Estimates, from a fitted model

ML-estimated fusion temperature [kelvin]
KGe₂ is 904
NaAgTm₂S₄ is 1559
Sn₅Rh₄ is 1456
Ba₃Bi₂Se₇ is 1276
Dy26S8Fe9 is 1416
CuTeS₄ is 644
Y₀.₆Gd₀.₄Al₂ is 1749
Cs1.78Rb0.22 is 311
EuSn₂P₄S₁₁ is 952
Ir₀.₂₆Ru₀.₇₄ is 2508
Sm₅Ir₄ is 1588
HoP₂Rh₂ is 1944
Na₂Nd₂Te₄Se₇ is 940
BaRu₂ is 1328
Ag₃Pt is 1405
RbDyTe₂ is 1580
SnH₂ is 299
Yb₃Zn₃In₆Ni₃Au₁₄ is 1045
CePt3In is 1670
Ca₂Pd is 1033
CsCl₀.₀₅Br₀.₉₅ is 894
Hg₂C₅Br₃N₇ is 402
LiMg₂GaF₈ is 1190
Tb₃La₅O₁₂ (Ia3̄d) is 2409